Estimated by a model fitted to DFT

Crystal  Symmetry  System  Functional  Remark  Result
baddeleyite (ZrO2)  -  F_O substitution next to O on the Zr site  ML-HSE06  shallow levels aren't counted  -1/-2 thermodynamic level (from VBM) 3.98 eV
Ge-I  -  single Fe interstitial directly beside interstitial C  ML-estimated HSE06  -  energy lowering upon pairing, C_i(0) + Fe_i(0) → C_i–Fe_i(0) 1.22 eV
ZB indium(III) phosphide  -  vanadium interstitial next to an O substitutional on P  surrogate HSE06 hybrid DFT  -  pair binding energy for O<sub>P</sub><sup>0</sup> + vanadium<sub>i</sub><sup>0</sup> → (O<sub>P</sub>–vanadium<sub>i</sub>)<sup>0</sup> (positive if bound) 1.04 eV
silicon  -  one Li atom in an interstitial position in the first coordination shell of an interstitial F atom  estimated HSE06  -  binding energy (positive if they attract) (Fermi level at the conduction band's bottom) 0.89 eV
InGaZnO4  P2/m  substitutional Te on the O sublattice paired with a Te_O substitution, an ordered alloy  ML-HSE06  shallow levels aren't counted  +3/+2 level relative to the VBM 0.71 eV
rutile TiO2  -  one P atom in place of a host O atom and a single Ga atom replacing Ti side by side  ML-HSE06  shallow levels aren't counted  +6/+4 level below the conduction band minimum 2.04 eV
rutile GeO2  -  mobile interstitial Pt in charge state 0  ML-r2SCAN  -  migration energy 0.8 eV
c-BN  -  nearest-neighbour configuration of the Ni_i defect and F on the N sublattice  ML-estimated HSE06  shallow levels aren't counted  location of ε(+1/0) above the valence band edge 3.39 eV